Learned estimates of DFT results for possibly hypothetical materials.

When Sc4Mg3Pt in P4/mmm is calculated with ML-r2SCAN, the min. plasma freq. is 2.99 eV. We ran ML-r2SCAN+U on LaRuPF in P4/nmm and found that its min. plasma freq. is 1.02 eV. We ran ML-r2SCAN on V2Ni9As in P4/mmm and found that its min. plasma freq. is 1.65 eV. When Rh$_{5}$Pd$_{2}$Ir$_{8}$Re in No. 1 is calculated with ML-r2SCAN, the min. plasma freq. is 4.34 eV.